Estimates for ideal, clean interfaces

{"formula": "Ta3N5(110) with a ZrSi(010) overlayer", "xc": "ML-estimated r2SCAN+rVV10", "remark": "this method failed a lab check: work of separation", "W_sep [J m-2]": 1.74}
{"formula": "Fm-3m ScSe(100) on P-6m2 MoC(10-11)", "xc": "ML-estimated r2SCAN+rVV10", "W_sep [J m-2]": 2.7}
{"formula": "KYS2(10-14) with a CsF(100) overlayer", "xc": "ML-estimated r2SCAN+rVV10", "W_sep [J m-2]": 0.69}
{"formula": "Cu2SiSe3(010) with a CuGaS2(110) overlayer", "xc": "ML-estimated r2SCAN+rVV10", "W_sep [J m-2]": 1.26}
{"formula": "Ti3O(0001) with a Cd(10-11) overlayer", "xc": "ML-estimated r2SCAN+rVV10", "W_sep [J m-2]": 2.85}
{"formula": "AgAlTe2(110) with a hexagonal BN(0001) overlayer", "xc": "ML-estimated r2SCAN+rVV10", "W_sep [J m-2]": 0.22}
{"formula": "CuInSe2(110) with a FePt(101) overlayer", "xc": "ML-estimated r2SCAN+rVV10", "remark": "this method failed a lab check: work of separation", "W_sep [J m-2]": 1.42}
{"formula": "La(001)/Al-ended AlB2(0001)", "xc": "ML-estimated r2SCAN+rVV10", "remark": "this method has passed no lab check, and failed one on pairs that react", "W_sep [J m-2]": 2.07}
{"formula": "TeO2(101) with a CaO2(001) overlayer", "xc": "ML-estimated r2SCAN+rVV10", "W_sep [J m-2]": 0.67}
{"formula": "Pt3Sn(111)/SnO(001)", "xc": "ML-estimated r2SCAN+rVV10", "remark": "this method failed a lab check: a work of adhesion's change between two substrates", "W_sep [J m-2]": 1.5}
{"formula": "P63/mmc Ti3SiC2(0001) on I4/mmm Hf3Te2(001)", "xc": "ML-estimated r2SCAN+rVV10", "W_sep [J m-2]": 2.26}
{"formula": "P4/mmm TiAl(110) on P21/m HfTe3(001)", "xc": "ML-estimated r2SCAN+rVV10", "W_sep [J m-2]": 1.39}
{"formula": "Co(0001)/V-ended VB2(0001)", "xc": "ML-estimated r2SCAN+rVV10", "remark": "this method has passed no lab check, and failed one on pairs that react", "W_sep [J m-2]": 5.35}
{"formula": "BaAgP(0001) with a HfB12(111) overlayer", "xc": "ML-estimated r2SCAN+rVV10", "remark": "this method failed a lab check: work of separation", "W_sep [J m-2]": 1.32}
{"formula": "Na2PtO2(001) with a LaSF(001) overlayer", "xc": "ML-estimated r2SCAN+rVV10", "W_sep [J m-2]": 0.5}
{"formula": "Ce(001)/LaPO4(001)", "xc": "ML-estimated r2SCAN+rVV10", "remark": "this method failed a lab check: a work of adhesion's change between two substrates", "W_sep [J m-2]": 1.19}